NiTiO<sub>3</sub> (0001) [R-3]/SrMg<sub>2</sub>Sb<sub>2</sub> (0001) [P-3m1] junction by ML-r2SCAN+rVV10 => shortest nearest-neighbour distance across the interface 2.05 Å